CaFeScO₄ (Pnma, no. 62); ML-r2SCAN+U; valence-band hole effective mass: 2.39 m_e
ordered In₀.₂₅Al₀.₇₅Sb (C2, no. 5); ML-r2SCAN+rVV10; E_f: -0.22 eV per atom
Mg4TeS3 (P-43m), neutral S vacancy, S-rich; ML-r2SCAN+rVV10; formation energy E_f: 4.78 eV
ScZr₂N₃ (Pnnm, no. 58); ML-r2SCAN; bulk modulus K: 248 GPa